Neural-network predictions for possibly hypothetical materials (not calculations)

The (100) surface of PrRhO3 (Pnma) was studied in ML-DFT-r2SCAN, where its position of filled surface states above the valence band edge equals 0.136 eV.
Within ML-DFT-r2SCAN, the (100) surface of Ba2MgSb2Te6 (C2/m) is found to have a position of filled surface states above the valence band edge of 0.119 eV.
Within ML-DFT-r2SCAN, the La6MoO12 (21-34) surface (R-3) is found to have a position of filled surface states above the valence band edge of 0.475 eV.
Within ML-DFT-r2SCAN, the Ba5(SbO4)3F (0001) surface (P63/m) is found to have a position of filled surface states above the valence band edge of 0.173 eV.